Machine-learning estimates, not calculations

| formula | space group | system | functional | result |
|---|---|---|---|---|
| monoclinic HfO2 | P21/c | Br on the O site paired with an extra, interstitial Cu atom | ML-estimated HSE06 | binding energy when E_F lies at the conduction band's bottom 0.68 eV |
| HfZrO4 | Pc | Ga replacing a Zr atom next to Sc substituting for Hf, an ordered alloy | ML-estimated HSE06 | pair binding energy (Ga_Zr(-1) + Sc_Hf(-1) → Ga_Zr–Sc_Hf(-2)) -0.07 eV |
| α-quartz SiO2 | - | Al_Si-Zn_Si pair | ML-HSE06 | charge-conserving binding energy for Al_Si(-1) + Zn_Si(-1) → Al_Si–Zn_Si(-2) -0.3 eV |
| alpha-Al<sub>2</sub>O<sub>3</sub> | - | Mg dopant on an Al site adjacent to the vanadium interstitial | ML-estimated HSE06 | binding energy (positive if they attract) (Fermi level at the conduction band's bottom) -0.16 eV |
| diamond cubic Si | Fd-3m | Se at a Si site next to a Cu atom at an interstitial site | ML-estimated HSE06 | stabilization energy of the pair in Se_Si(0) + Cu_i(+1) → Se_Si–Cu_i(+1) 0.64 eV |